Estimates, from a fitted model

# ML-estimated Debye temperature [K]; ML-estimated total thermal conductivity [W/mK]; ML-estimated formation enthalpy per atom [eV/atom]; ML-estimated Young's modulus [gigapascals]; ML-estimated volume per atom [Å³]
Al13Mo: 480 28 -0.13 132 16.8
CaPtP: 290 4.3 -1.17 121 19.5
As3GeNi10: 350 7.7 -0.31 159 12.1
B0.182Ir0.728P2: 460 16 -0.63 280 14.9
CsCo2As2: 250 10 -0.41 77 22
Mo0.8Ni0.2: 410 18 0.01 277 14.7
Sr2MnZn2As2S2 (space group I4/mmm): 250 1.8 -1.19 82 22
Mn2.021Fe0.129Ir5B2: 300 10 -0.34 275 12.3